Rough figures, taken from calculations and perturbed at random.

Evaluating the pair binding energy ((Sr_Hf-W_Hf)′′ from Sr_Hf′′ + W_Hf^×, positive if bound) for Sr on Hf's site next to W on Hf's site in monoclinic HfO2 (P21/c) with approximate PBE0 gives 0.12 eV.
With the approximate r²SCAN functional, the pair binding energy ((Hf_Al-H_i)^× from Hf_Al^• + H_i′, positive if bound) for the Hf_Al–H_i center in wurtzite AlN (P63mc, #186) works out to about 1.07 eV.
Entry for Nb on Hf's site next to Sr on Hf's site in monoclinic HfO2 (P21/c): approximate r²SCAN (−1/−2) CTL above the VBM = about 3.90 eV.
The entry for the S_C–S_C center in 4H-SiC records the approximate r²SCAN (+1/0) CTL above the VBM as 2.2 eV.
Estimated Em (3D, upper bound) for Al migration by the interstitial mechanism in SiC (P63mc, 4H, charge +1) (approximate r²SCAN): 1.75 eV.
We report the approximate r²SCAN grain boundary segregation free energy for lanthanum in copper at 900 K as -1.88 eV.
Approximate HSE06 puts the metastable (−1/−2) CTL below the CBM for the Be_Ga–Ga_Sb center in zinc-blende GaSb at -0.11 eV.
Here the mean segregation energy ΔE_seg per point defect for a (20-21) GB in Ru interstitially doped with O at positions 1 and 2 is given by approximate r²SCAN (VASP, on a learned potential's structure, coarse mesh) as about -1.45 eV.
The approximate HSE06 + SOC value of the valence band offset of Hg0.5625Zn0.4375S with respect to ZnSe for the interface of HgxZn1−xS (x = 0.5625) with ZnSe, coherently strained to (001)-oriented GaAs is -0.23 eV.
The table lists the approximate r²SCAN highest saddle-point energy for solute jumps for v_Ti-mediated Ru_Ti diffusion in TiSi2 (Fddd, #70, C54) as 3.8 eV.
For a system consisting of interstitial H next to interstitial H in h-BN (P63/mmc), the approximate HSE06 pair binding energy (neutral pair from neutral constituents, positive if bound) is about 4.5 eV.
With approximate PBE0, the metastable (−2/−3) CTL above the VBM for the N_O–Ta_Hf center in ordered Hf0.5Zr0.5O2 (Pc, #7, atomically ordered alloy) is 6.2 eV.
The table lists the approximate HSE06 highest saddle-point energy for solute jumps for v_Ge-mediated N_Ge diffusion in Ge (Fd-3m, #227, diamond-cubic, -2 charge state, unpaired electrons: 1) (remark: The search reached its limit of time before it had tried every likely hop, so a lower path is likelier than usual; r2SCAN's barrier changed by +0.30 eV from the smaller supercell to the larger, so it may not be converged in the cell's size; At the lowest form or the saddle a carrier is only weakly bound, and spreads over much of the supercell) as about 2.43 eV.
